hexagonal tungsten bronze-type AlF₃, interstitial hydrogen
functional: an ML model of the study of a defect (r²SCAN, against HSE06's band edges)
remark: further charges may be stable
defect formation energy at mid-gap under the most favorable growth conditions: 1.89 eV

Ag1 Cu2 P1 Se4 in I4̄2m, selenium-site nitrogen, at the defect's most favorable μ limit
functional: ML-r²SCAN with HSE06 band edges
remark: further charges may be stable
formation energy for E_F in the middle of the band gap: 2.05 eV

Bi1 Nb1 S4 in I4₁/a, niobium-site molybdenum, at the defect's most favorable μ limit
functional: ML-r²SCAN with HSE06 band edges
remark: further charges may be stable
formation energy for E_F in the middle of the band gap: 0.10 eV

Ge3 O4 in P4₂/mbc, oxygen-site chlorine, at the defect's most favorable μ limit
functional: ML-r²SCAN with HSE06 band edges
remark: further charges may be stable
formation energy for E_F in the middle of the band gap: 2.21 eV

O4 Sr2 Ti1 in I4/mmm, titanium-site silver
functional: an ML model of the study of a defect (r²SCAN, against HSE06's band edges, with one trapped carrier's self-interaction removed)
remark: further charges may be stable
defect formation energy at mid-gap under the most favorable growth conditions: 1.83 eV

Cu3 P1 S4 in I4̄2m, copper self-interstitial, at the defect's most favorable μ limit
functional: ML-r²SCAN with HSE06 band edges
remark: further charges may be stable
formation energy for E_F in the middle of the band gap: 1.91 eV

Ge3 K2 Li1 Rb1 Si2 in P2₁2₁2₁, lithium self-interstitial, at the defect's most favorable μ limit
functional: ML-r²SCAN with HSE06 band edges
remark: further charges may be stable
formation energy for E_F in the middle of the band gap: 0.76 eV

Al5 La3 S12 in Ia3̄d, lanthanum self-interstitial, at the defect's most favorable μ limit
functional: ML-r²SCAN with HSE06 band edges
remark: further charges may be stable
formation energy for E_F in the middle of the band gap: 1.85 eV

CaDyPO5 in P3221, Tl on Ca's site, in the growth that favours it most
functional: ML-r²SCAN with HSE06 band edges
remark: further charges may be stable
formation energy for E_F in the middle of the band gap: 0.29 eV

O6 Sb1 Ta1 V2 in Fm3̄m, antimony-site osmium, at the defect's most favorable μ limit
functional: ML-r²SCAN with HSE06 band edges
remark: further charges may be stable
formation energy for E_F in the middle of the band gap: 2.23 eV

Ca2Y2Se5 in R-3m, F on Se's site, in the growth that favours it most
functional: ML-r²SCAN+rVV10 with HSE06 band edges
remark: further charges may be stable
formation energy for E_F in the middle of the band gap: 0.30 eV

O2 Se1 Y2 in P3̄m1, oxygen self-interstitial, at the defect's most favorable μ limit
functional: ML-r²SCAN with HSE06 band edges
remark: further charges may be stable
formation energy for E_F in the middle of the band gap: 1.03 eV

H₂₁C₁₃N₉O₆ in C2/m, hydrogen antisite on the carbon site, at the defect's most favorable μ limit
functional: ML-r²SCAN with HSE06 band edges
remark: further charges may be stable
formation energy for E_F in the middle of the band gap: 1.33 eV

Mn1 P4 in P1̄, phosphorus-site carbon, at the defect's most favorable μ limit
functional: ML-r²SCAN with HSE06 band edges
remark: further charges may be stable
formation energy for E_F in the middle of the band gap: 1.98 eV

Pb1 Se2 Sn1 in R3m, tin antisite on the lead site, at the defect's most favorable μ limit
functional: ML-r²SCAN+rVV10 with HSE06 band edges
remark: further charges may be stable
formation energy for E_F in the middle of the band gap: -0.05 eV

N2 O3 Zr3 in Cmcm, zirconium-site lutetium
functional: an ML model of the study of a defect (r²SCAN, against HSE06's band edges)
remark: further charges may be stable
defect formation energy at mid-gap under the most favorable growth conditions: 1.35 eV

Cd3 S1 Se2 in Cc, interstitial hydrogen, at the defect's most favorable μ limit
functional: ML-r²SCAN+rVV10 with HSE06 band edges
remark: further charges may be stable
formation energy for E_F in the middle of the band gap: 1.27 eV

K2SrAs4O12 in I-4, interstitial Sr, in the growth that favours it most
functional: ML-r²SCAN with HSE06 band edges
remark: further charges may be stable
formation energy for E_F in the middle of the band gap: 1.44 eV

Ca1 Ge1 O3 in P1̄, oxygen-site nitrogen, at the defect's most favorable μ limit
functional: ML-r²SCAN with HSE06 band edges
remark: further charges may be stable
formation energy for E_F in the middle of the band gap: 2.58 eV

Lu2 O4 Sr1 in Pbcn, vacancy on the oxygen sublattice, at the defect's most favorable μ limit
functional: ML-r²SCAN with HSE06 band edges
remark: further charges may be stable
formation energy for E_F in the middle of the band gap: -0.55 eV

Ca4 O9 Ta2 in P2₁/c, interstitial hydrogen, at the defect's most favorable μ limit
functional: ML-r²SCAN with HSE06 band edges
remark: further charges may be stable
formation energy for E_F in the middle of the band gap: 0.57 eV

Bi2 S6 Sn1 Sr1 in R3, vacancy on the sulfur sublattice, at the defect's most favorable μ limit
functional: ML-r²SCAN with HSE06 band edges
remark: further charges may be stable
formation energy for E_F in the middle of the band gap: 0.67 eV

Be2 Cd1 S5 Zn2 in P2₁, interstitial hydrogen, at the defect's most favorable μ limit
functional: ML-r²SCAN+rVV10 with HSE06 band edges
remark: further charges may be stable
formation energy for E_F in the middle of the band gap: 2.14 eV

Mg17Te4Se4S9 in P21, Pt on Mg's site, in the growth that favours it most
functional: ML-r²SCAN+rVV10 with HSE06 band edges
remark: further charges may be stable
formation energy for E_F in the middle of the band gap: 2.61 eV

K3NaCe2S6 in C2/m, S vacancy, in the growth that favours it most
functional: ML-r²SCAN+rVV10 with HSE06 band edges
remark: further charges may be stable
formation energy for E_F in the middle of the band gap: 0.30 eV

Zn3SeS2 in Cc, Cl on Se's site, in the growth that favours it most
functional: ML-r²SCAN with HSE06 band edges
remark: further charges may be stable
formation energy for E_F in the middle of the band gap: 0.17 eV

chalcopyrite MgGeP₂, germanium-site aluminum, at the defect's most favorable μ limit
functional: ML-r²SCAN with HSE06 band edges
remark: further charges may be stable
formation energy for E_F in the middle of the band gap: 0.43 eV

S5 Sb4 Te1 in Pmn2₁, vacancy on the sulfur sublattice, at the defect's most favorable μ limit
functional: ML-r²SCAN+rVV10 with HSE06 band edges
remark: further charges may be stable
formation energy for E_F in the middle of the band gap: 0.58 eV

Mg2 N3 P1 in Cmc2₁, nitrogen-site sulfur, at the defect's most favorable μ limit
functional: ML-r²SCAN with HSE06 band edges
remark: further charges may be stable
formation energy for E_F in the middle of the band gap: 3.43 eV

Cu2 S2 Se2 Si1 Zn1 in C2, interstitial hydrogen, at the defect's most favorable μ limit
functional: ML-r²SCAN with HSE06 band edges
remark: further charges may be stable
formation energy for E_F in the middle of the band gap: 1.91 eV

Mn3 S4 V1 in P4̄3m, vacancy on the sulfur sublattice, at the defect's most favorable μ limit
functional: ML-r²SCAN+rVV10 with HSE06 band edges
remark: further charges may be stable
formation energy for E_F in the middle of the band gap: 2.51 eV

As1 O3 Sb1 in P2₁/c, arsenic-site carbon, at the defect's most favorable μ limit
functional: ML-r²SCAN+rVV10 with HSE06 band edges
remark: further charges may be stable
formation energy for E_F in the middle of the band gap: 2.68 eV